Estimates, from a fitted model

# ML-estimated heat conductivity [W/(m K)]; ML-estimated highest phonon frequency [cm⁻¹]; ML-estimated formation enthalpy [eV atom⁻¹]; ML-estimated bulk modulus [GPa]
RbGaTe2: 1.16 230 -0.83 18
CoF6NaPb: 1.62 500 -2.43 49
Cu3NbS3.87Se0.13: 3.67 430 -0.71 43
LaSe3Tb: 1.14 210 -2.18 68
P4/mmm CdGe5As: 10.6 250 0.04 59
Cr3B2: 33.0 750 -0.38 270
Dy2Mg3O12Si3: 3.47 1000 -3.43 140
ZnBr: 3.25 270 -0.95 19